Machine-learning estimates, not calculations

Y$_{2}$C(10$\bar{1}$4)/Mo(110) interface / ML-predicted r²SCAN+rVV10 / work of separation per unit area 2.86 J/m^2
Pm-3m ZrRu(110) on Pnma LaGaO3(001) / ML-predicted r²SCAN+rVV10 (remark: this method failed a lab check: work of separation) / work of separation per unit area 2.63 J/m^2
I41md NbP(001) on Pnma Sr3SiO(010) / ML-predicted r²SCAN+rVV10 (remark: this method failed a lab check: work of separation) / work of separation per unit area 1.46 J/m^2
I4/mmm SrGa4(103) on Fm-3m AgCl(100) / ML-predicted r²SCAN+rVV10 (remark: this method failed a lab check: work of separation) / work of separation per unit area 1.03 J/m^2
ScGe$_{2}$(010)/ScS(100) interface / ML-predicted r²SCAN+rVV10 / work of separation per unit area 2.21 J/m^2
WN(10$\bar{1}$0)/Pt$_{2}$Ge$_{3}$(100) interface / ML-predicted r²SCAN+rVV10 / work of separation per unit area 1.62 J/m^2
P-3m1 ZrTe2(0001) on I41/amd ZrSiO4(100) / ML-predicted r²SCAN+rVV10 (remark: this method failed a lab check: work of separation) / work of separation per unit area 0.28 J/m^2
F-43m GaAs(111)A on R-3m SrUO4(01-12) / ML-predicted r²SCAN+rVV10 / work of separation per unit area 1.33 J/m^2
Pnma Ru4Si3(001) on Pm-3m PdCu3(100) / ML-predicted r²SCAN+rVV10 / work of separation per unit area 3.7 J/m^2
TaSb$_{2}$(001)/Li(110) interface / ML-predicted r²SCAN+rVV10 / work of separation per unit area 2.19 J/m^2
CoAl(110)/β-NaFeO2-structured MgSiN$_{2}$(100) / ML-predicted r²SCAN+rVV10 (remark: this method failed its lab check) / interface separation energy 2.15 J/m^2
Ca(001)/matlockite-structured LaOBr(001) / ML-predicted r²SCAN+rVV10 (remark: this method failed a lab check: a work of adhesion's change between two substrates) / interface separation energy 0.43 J/m^2
HfB$_{2}$(10$\bar{1}$1)/NbB(010) interface / ML-predicted r²SCAN+rVV10 / work of separation per unit area 4.38 J/m^2
P63/mmc Zr(10-10) on I4/mcm W5Si3(101) / ML-predicted r²SCAN+rVV10 / work of separation per unit area 4.47 J/m^2
K(110)/CrB-structured TaB(101) / ML-predicted r²SCAN+rVV10 (remark: this method has passed no lab check, and failed one on pairs that react) / interface separation energy 1.04 J/m^2
Rh(001) on V-ended V3Si(111) (A15 structure) / ML-predicted r²SCAN+rVV10 (remark: this method has passed no lab check, and failed one on pairs that react) / interface separation energy 5.75 J/m^2
V$_{3}$B$_{2}$(100)/NiB(110) interface / ML-predicted r²SCAN+rVV10 / work of separation per unit area 5.99 J/m^2
Pnma ZrGe(010) on R-3m TlBiS2(0001) / ML-predicted r²SCAN+rVV10 (remark: this method failed a lab check: work of separation) / work of separation per unit area 1.09 J/m^2
Cmce CoGe2(111) on Fm-3m Al(100) / ML-predicted r²SCAN+rVV10 / work of separation per unit area 2.2 J/m^2
P63/mmc AlTi4N3(0001) on P-3m1 MgAl2C2(0001) / ML-predicted r²SCAN+rVV10 (remark: this method failed a lab check: work of separation) / work of separation per unit area 3.01 J/m^2
HfMo$_{2}$(100)/TaTe$_{2}$(20$\bar{1}$) interface / ML-predicted r²SCAN+rVV10 / work of separation per unit area 2.11 J/m^2
Tc(0001)/Cs$_{2}$PtC$_{2}$(10$\bar{1}$0) interface / ML-predicted r²SCAN+rVV10 (remark: this method failed a lab check: work of separation) / work of separation per unit area 0.68 J/m^2
Ni(100)/RbCaF$_{3}$(100) interface / ML-predicted r²SCAN+rVV10 (remark: this method failed a lab check: work of separation) / work of separation per unit area 0.6 J/m^2
ScSe(100)/NbAu$_{2}$(11$\bar{2}$0) interface / ML-predicted r²SCAN+rVV10 / work of separation per unit area 2.05 J/m^2